These calculated values have been blurred a little, so none is exact

Compound, Space group, System, Functional, Remark, Result
rutile SnO2, -, substitutional Sb on the Sn sublattice next to the Sn vacancy, approximate HSE06, Sb_Sn–v_Sn can rearrange into a lower defect; v_Sn can rearrange into a lower defect, binding energy (positive if they attract) (Sb_Sn(+1) + v_Sn(-3) → Sb_Sn–v_Sn(-2)) 1.74 eV
m-HfO2, -, complex of a single N atom replacing O and substitutional Sr on the Hf site at nearest-neighbour separation, approximate HSE06, -, complex binding energy for total charge +2 2.59 eV
tungstenite (WS2), P63/mmc, N_S-Re_W complex, approximate HSE06, the donor level of Re_W is probably too deep, fixed-charge binding energy (q = 0) 0.46 eV
ZB GaAs, -, Cu on Ga's site next to Zn on Ga's site, approximate HSE06, -, reaction energy gain for Cu_Ga(-2) + Zn_Ga(-1) → Cu_Ga–Zn_Ga(-3) -0.46 eV
zinc-blende ZnSe, -, Li_Zn-V_Zn complex, approximate HSE06, Li_Zn–v_Zn can rearrange into a lower defect, binding energy of the pair in charge state -3 -0.63 eV
diamond cubic Si, -, complex of C at a site normally held by Si and the C interstitial at nearest-neighbour separation, approximate HSE06, -, binding energy (positive if they attract) (C_Si(0) + C_i(-1) → C_Si–C_i(-1)) 1.79 eV
anatase (TiO2), -, 1NN complex of a vacancy left by a missing O atom with substitutional Al on the Ti site, approximate HSE06, -, binding energy evaluated at the conduction band's bottom 0.25 eV
low quartz (SiO2), -, vacancy on the O sublattice adjacent to P substituting for Si, approximate HSE06, -, binding energy (positive if they attract) (Fermi level at the conduction band's bottom) 0.96 eV
m-ZrO2, -, Ca_Zr-Ga_Zr pair, approximate HSE06, -, association energy for Ca_Zr(-2) + Ga_Zr(-1) → Ca_Zr–Ga_Zr(-3) -0.45 eV
bixbyite Y2O3, -, silicon substituting for yttrium next to a missing oxygen atom, approximate HSE06, -, association energy for Si_Y(+1) + v_O(0) → Si_Y–v_O(+1) 0.42 eV
wurtzite GaN, -, Be_Ga substitutional defect adjacent to a single B atom replacing Ga, approximate HSE06, -, complex binding energy for total charge 0 0.13 eV
diamond, -, Mg on C's site next to O on C's site, approximate HSE06, -, energy gain upon Mg_C(0) + O_C(+1) → Mg_C–O_C(+1) 5.18 eV
cubic GaSb, -, complex of the Ga vacancy and Si occupying one Sb site at nearest-neighbour separation, approximate HSE06, Si_Sb–v_Ga can rearrange into a lower defect, energy gain upon Si_Sb(-1) + v_Ga(-1) → Si_Sb–v_Ga(-2) -0.86 eV
β-Ga2O3, C2/m, Be on Ga's site next to Mg on Ga's site, approximate HSE06, -, binding energy of the neutral pair 1.05 eV
β-Si3N4, -, complex of O in place of one N atom and Si substituting for N, approximate HSE06, -, charge-conserving binding energy for O_N(+1) + Si_N(+1) → O_N–Si_N(+2) -0.83 eV
InGaZnO4, P2/m, "substitutional Al on the Ga site directly beside the O monovacancy, an ordered alloy", approximate HSE06, -, fixed-charge binding energy for Al_Ga(0) + v_O(0) → Al_Ga–v_O(0) 0.4 eV
bixbyite In2O3, -, C_O substitutional defect with the V_O defect as its nearest neighbour, approximate HSE06, -, binding energy (attraction positive) for C_O(+2) + v_O(+1) + 3 e⁻ → C_O–v_O(0) 1.64 eV
4H-SiC, -, first-neighbour pair formed by B on the C sublattice and P occupying one C site, approximate HSE06, -, binding energy when E_F lies at mid-gap 0.33 eV
wurtzite AlN, P63mc, B substituting for Al as a nearest neighbour of a single Y atom replacing Al, approximate HSE06, -, binding energy of the complex formed via B_Al(0) + Y_Al(0) + e⁻ → B_Al–Y_Al(-1) 0.47 eV
2H-MoS2, P63/mmc, Ti_Mo substitution paired with a H_i interstitial, approximate HSE06, -, binding energy for all-neutral constituents 1.17 eV
bulk 2H-WSe2, -, one H atom in an interstitial position directly beside Mo at a site normally held by W, approximate HSE06, -, complex binding energy with E_F at mid-gap -0.32 eV
HfZrO4, Pc, "vacant Hf site beside Ta substituting for Hf, an ordered alloy", approximate HSE06, the host may rearrange around Ta_Hf–v_Hf(+1); v_Hf(0) can rearrange into a lower defect; the host may rearrange around v_Hf(0); v_Hf can rearrange into a lower defect, "energy lowering upon pairing, Ta_Hf(+1) + v_Hf(0) → Ta_Hf–v_Hf(+1) 0.25 eV"
rutile GeO2, -, first-neighbour pair formed by Si on the Ge sublattice and the Ge monovacancy, approximate HSE06, Si_Ge–v_Ge can rearrange into a lower defect; v_Ge can rearrange into a lower defect, binding energy (positive if they attract) (Si_Ge(0) + v_Ge(-2) → Si_Ge–v_Ge(-2)) 0.39 eV
3C-GaP, -, first-neighbour pair formed by one O atom in place of a host P atom and Si substituting for Ga, approximate HSE06, -, energy released by the reaction O_P(-1) + Si_Ga(+1) → O_P–Si_Ga(0) 0.74 eV